ML estimates for known or invented materials (not first-principles results).

Mg3AlSn3Ge (space group P-6m2, hexagonal)
functional: ML-r²SCAN
density of states at the Fermi energy including spin-orbit interaction: 0.371 per eV per atom

ZrTi3Cu16Pt4 (space group F-43m, cubic)
functional: ML-r²SCAN
density of states at the Fermi energy including spin-orbit interaction: 0.519 per eV per atom

Sc2Pt3CuSi4 (space group P-4m2)
functional: ML-r²SCAN
density of states at the Fermi energy including spin-orbit interaction: 0.394 per eV per atom

Bi2MgIr3Si4 (space group P-4m2, tetragonal)
functional: ML-r²SCAN
density of states at the Fermi energy including spin-orbit interaction: 0.367 per eV per atom

AgZr4S8 (space group R-3m, rhombohedral)
functional: ML-r²SCAN
density of states at the Fermi energy including spin-orbit interaction: 0.342 per eV per atom

Re6Mg2Rh (space group C2/m)
functional: ML-r²SCAN
density of states at the Fermi energy including spin-orbit interaction: 0.584 per eV per atom

Au6PdBi (space group I4/mmm, tetragonal)
functional: ML-r²SCAN
density of states at the Fermi energy including spin-orbit interaction: 0.323 per eV per atom

Ni6AgCu5 (space group Cmmm, orthorhombic)
functional: ML-r²SCAN
density of states at the Fermi energy including spin-orbit interaction: 0.81 per eV per atom